A fitted model's guesses for possibly hypothetical materials

ML-r²SCAN+rVV10 gives monolayer MoSSe (S side down) contacted by TiN(100) an unrelaxed work of separation W_sep of 0.82 J/m2. ML-r²SCAN+rVV10 predicts that monolayer ZrSe3 contacted by 1T-TaSe2 has an unrelaxed work of separation W_sep of 0.30 J/m2. ML-r²SCAN+rVV10 gives monolayer SnS contacted by TiTe2 an unrelaxed work of separation W_sep of 0.33 J/m2. ML-r²SCAN+rVV10 predicts that monolayer MoTe2 contacted by NiTe2 has an unrelaxed work of separation W_sep of 0.31 J/m2. ML-r²SCAN+rVV10 gives monolayer SnSe contacted by Pd(110) an unrelaxed work of separation W_sep of 3.11 J/m2. ML-r²SCAN+rVV10 gives monolayer WSi2N4 contacted by ZrSiS an unrelaxed work of separation W_sep of 0.32 J/m2. ML-r²SCAN+rVV10 gives monolayer WSi2N4 on TiC(100) an unrelaxed work of separation W_sep of 0.40 J/m2. ML-r²SCAN+rVV10 gives monolayer GeSe contacted by TiC(100) an unrelaxed work of separation W_sep of 0.90 J/m2. ML-r²SCAN+rVV10 predicts that monolayer SnS on 1T-TaSe2 has an unrelaxed work of separation W_sep of 0.36 J/m2. ML-r²SCAN+rVV10 predicts that monolayer GaTe on Ir(111) has an unrelaxed work of separation W_sep of 1.23 J/m2. ML-r²SCAN+rVV10 predicts that monolayer BiOI contacted by NiSi2(111) has an unrelaxed work of separation W_sep of 0.28 J/m2. ML-r²SCAN+rVV10 gives monolayer WSe2 contacted by VSe2 an unrelaxed work of separation W_sep of 0.31 J/m2.